# Learned estimates of DFT results for materials that may not exist (not calculations)

ML-r²SCAN run on Pt4AsTe3 (R-3m) finished: bulk modulus = 51.4 GPa